Compound; Symmetry; System; Theory; Formation energy [eV]
NiTeO4; #14; neutral V_O, oxygen chemical potential at its upper limit; ML-r2SCAN; 2.14
Hf4As3; C2/m; neutral As vacancy, As-rich; ML-r2SCAN; 3.73
Fe5Se8; #12; neutral V_Fe, iron chemical potential at its upper limit; ML-r2SCAN; 0.83
Hf3NH4; #166; neutral V_N, nitrogen chemical potential at its upper limit; ML-r2SCAN; 2.81
Rb2LiSb; #63; neutral V_Li, lithium chemical potential at its upper limit; ML-r2SCAN+rVV10; 1.53
Sc6C5; C2/m; neutral Sc vacancy, Sc-rich; ML-r2SCAN; 4.55
FeHoTiO5; #12; neutral V_O, oxygen chemical potential at its upper limit; ML-r2SCAN+U; 4.11
β-SbBr3; -; neutral V_Sb, antimony chemical potential at its upper limit; ML-r2SCAN+rVV10; 3.45
LiSrYbAlSbSe2; #166; neutral V_Se, selenium chemical potential at its upper limit; ML-r2SCAN; 5.18
Zr4GaFe3Co7Ru; R-3m; neutral Zr vacancy, Zr-rich; ML-r2SCAN; 3.19
Be2CrTaN4; #1; neutral V_N, nitrogen chemical potential at its upper limit; ML-r2SCAN; 2.71
Ag3ZnO2; P31m; neutral Ag vacancy, Ag-rich; ML-r2SCAN; 0.50
Lu3Mg3ZrSeO13; #4; neutral V_Lu, lutetium chemical potential at its upper limit; ML-r2SCAN; 13.28
Tm3CoSi3; #12; neutral V_Si, silicon chemical potential at its upper limit; ML-r2SCAN; 2.76
Ni2Sn5Pd5; #140; neutral V_Sn, tin chemical potential at its upper limit; ML-r2SCAN; 1.37
BaZrSe3; #20; neutral V_Ba, barium chemical potential at its upper limit; ML-r2SCAN; 6.11
Cu3SbS4; #121; neutral V_S, sulfur chemical potential at its upper limit; ML-r2SCAN+rVV10; 1.01
CsAlSeS; #9; neutral V_Cs, cesium chemical potential at its upper limit; ML-r2SCAN+rVV10; 4.28
YHfPt; #129; neutral V_Y, yttrium chemical potential at its upper limit; ML-r2SCAN; 2.79
Cu2Cr3MnS8; #53; neutral V_Cr, chromium chemical potential at its upper limit; ML-r2SCAN; 5.06
Sr12SiAs3N4; #6; neutral V_N, nitrogen chemical potential at its upper limit; ML-r2SCAN; 0.59
ScNiBN; #129; neutral V_N, nitrogen chemical potential at its upper limit; ML-r2SCAN; 3.44
Ca2AsO3N; #62; neutral V_Ca, calcium chemical potential at its upper limit; ML-r2SCAN; 8.24
TlPHS3; C2/m; neutral S vacancy, S-rich; ML-r2SCAN; 0.93